Approximate values from a learned model for materials that may not exist (not calculations)

Ca3Te2Se (space group #9), at 300 K by ML-r2SCAN+rVV10 → 90% thermal conductivity accumulation frequency 81 cm⁻¹
CaTe2O5 (space group #14), Cl substituting for O by ML-hybrid DFT (HSE06) (remark: further charges may be stable) → charge-state transition level (+/0) under the CBM 2.14 eV
RhRu2GaAl4 (space group #25) by ML-DFT (r2SCAN) → reflection dip wavelength λ_dip 489 nm
Ag3Tb2RbTe5 (space group #63), neutral Te vacancy by ML-r2SCAN+rVV10 (remark: 4f moments left out) → vacancy-induced change in total magnetic moment -0.001 μ_B